Estimated by a model fitted to DFT

compound	space group	system	method	remark	result
orthorhombic Si2N2O	-	nearest-neighbor pair of Zr on the Si site and N on the O site	ML-HSE06	-	pair binding energy at total charge -3 -1.05 eV
beta-Si3N4	-	nearest-neighbor pair of a Si vacancy and As substituting for N	ML-HSE06	shallow levels aren't counted	ε(0/-1) above the valence band maximum 2.52 eV
β-Ga2O3	-	complex of Be substituting for Ga and Nb substituting for Ga	ML-estimated HSE06	shallow levels aren't counted	energy of the 0/-1 transition above the valence band top 4.05 eV
α-Al2O3	-	As on Al's site next to Se on O's site	ML-estimated HSE06	shallow levels aren't counted	transition level above valence band (+4/+2) 0.66 eV
beta-SiC	-	Al substituting for C paired with a B_C substitution	ML-HSE06	-	binding energy (positive if they attract) (Fermi level at the valence band's top) 1.01 eV
bulk 2H-tungsten disulfide	P63/mmc, no. 194	migration of the vanadium interstitial, charge state +3	ML-estimated r2SCAN	-	migration barrier 1.28 eV
wurtzite ZnO	-	C_Zn-F_O complex	ML-HSE06	-	binding energy in the neutral charge state 0.95 eV
zinc-blende ZnS	-	Mg on the Zn site next to interstitial N	ML-predicted HSE06	shallow levels aren't counted	energy of the +1/0 transition below the conduction band bottom 2.55 eV